Values estimated by a neural network for known or invented materials (not first-principles results).

ML-r2SCAN+rVV10 gives the (01-2) surface of GeTaTe3 (P-1) a surface energy γ of 0.2 J m⁻². ML-r2SCAN+rVV10 gives ζ-Fe2N-type V2C(111) covered by Cu3Au(111) (remark: this method failed a lab check) a W_sep of 3.0 J m⁻². an ML model of a learned potential gives glassy SiAlScYON (23.1 at.% Si, 9 at.% Al, 3.9 at.% Sc, 3.1 at.% Y, 42 at.% O and 18.9 at.% N) a volumetric mass density of 3.0 g cm⁻³. ML-r2SCAN+rVV10 gives TiS2/1L MoSSe (S side down) an unrelaxed work of separation W_sep of 0.3 J m⁻².